Machine-learning estimates:

Task: estimate the ML-r2SCAN+rVV10 result for Ir(111) on LiTaO3(11−20) (lithium niobate structure) (remark: this method failed a lab check).
Answer: work of separation W_sep 1.57 J/m²

Q: What does ML-r2SCAN+rVV10 give for the ThH2-type Pt₂Si(112)/Ag(111) interface (remark: this method failed a lab check)?
A: The work of separation W_sep is 2.43 J/m².

Task: estimate the ML-r2SCAN+rVV10 result for the W5Si3-type Mo₅Si₃(101)/Cu(111) interface (remark: this method failed a lab check).
Answer: work of separation W_sep 3.49 J/m²

Task: estimate the ML-r2SCAN+rVV10 result for the ruthenium diboride-type OsB₂(210)/Mo(110) interface (remark: this method failed a lab check).
Answer: work of separation W_sep 4.52 J/m²